Estimates for ideal, clean interfaces

R-3 CaSnF₆ (01-12) deposited on P2₁ HfZrO₄ (102) [ferroelectric hafnia (210)]; ML-estimated r2SCAN+rVV10; W_sep: 0.98 J m⁻²
Pm-3m TmIn3(110) on Fm-3m ZrB12(110); ML-estimated r2SCAN+rVV10; W_sep: 2.59 J m⁻²